Ag2GaPt3 (space group R-3m), V_Pt^{0} by ML-r²SCAN → change of the net moment by a vacancy 0.000 μB